Machine-learning estimates, not calculations

Calculations on Cu in interstitial configuration, q = 0 in MgO in Fm-3m (rock-salt) with ML-estimated r2SCAN yield a migration barrier of 0.3 eV.
Calculations on the Ru interstitial [+2] in ZnO (wurtzite) with ML-predicted r2SCAN yield a kinetic barrier to long-range diffusion of 1.53 eV.
Calculations on As_Si bound to a nearest-neighbour Si vacancy in the -1 charge state in 4H-SiC with ML-predicted HSE06 yield a long-range migration barrier of 4.29 eV.
With ML-predicted HSE06, we obtain for C on the N site paired with substitutional Mn on the B sublattice in cubic BN (remark: shallow levels aren't counted) a -1/-2 level below the conduction band minimum of 1.21 eV.
Calculations on the O interstitial as a nearest neighbour of K on the In sublattice in bixbyite In2O3 in Ia-3 with surrogate HSE06 (remark: shallow levels aren't counted) yield a thermodynamic +2/+1 level above the valence band of 0.48 eV.
Calculations on Co migration by the interstitial mechanism in SiGe in F-43m (ordered zinc-blende, charge +1) with ML-estimated r2SCAN yield a kinetic barrier to long-range diffusion of 0.6 eV.
Calculations on the N_O-Na_Ga pair in β-Ga2O3 with ML-estimated HSE06 (remark: shallow levels aren't counted) yield a (-1/-2) level measured from the valence band maximum of 2.74 eV.
Calculations on interstitial Ni diffusion in ZrO2 in P42/nmc (tetragonal, charge +2) with surrogate r2SCAN yield a hopping barrier for long-range diffusion of 2.04 eV.
With ML-estimated HSE06, we obtain for Li occupying one Zr site next to Be at a site normally held by Hf in Hf0.5Zr0.5O2 in hafnia's polar orthorhombic form, with Hf and Zr in alternate (001) planes a complex binding energy for total charge 0 of 1.7 eV.
With surrogate HSE06, we obtain for a complex of P on the La site and a Li interstitial in hexagonal La2O3 (remark: shallow levels aren't counted) a +3/+1 level below the conduction band minimum of 1.63 eV.
With estimated HSE06, we obtain for Al in interstitial configuration [+3] in InP (zinc-blende) an activation energy for migration of 1.51 eV.
With estimated HSE06, we obtain for the O_Ge-O_i pair in diamond-cubic Ge in Fd-3m a binding energy of the neutral pair of 1.2 eV.
With ML-HSE06, we obtain for the Sc_Hf-Fe_i pair in m-HfO2 a fixed-charge binding energy (q = +1) of 0.86 eV.
Calculations on the B_In substitutional defect in the first coordination shell of an interstitial Mn atom in InGaZnO4 in P2/m (an ordered alloy) with ML-estimated HSE06 yield a reaction energy gain for B_In(0) + Mn_i(+2) → B_In–Mn_i(+2) of 1.39 eV.
With estimated HSE06, we obtain for a single Sb atom replacing Ga as a nearest neighbour of the H_i defect in zinc-blende GaP in F-43m an energy gain upon Sb_Ga(+2) + H_i(-1) → Sb_Ga–H_i(+1) of 1.48 eV.
Calculations on arsenic on the titanium site paired with potassium at a titanium site in rutile TiO2 with surrogate HSE06 (remark: shallow levels aren't counted) yield a ε(+2/+1) measured down from the conduction band edge of 2.82 eV.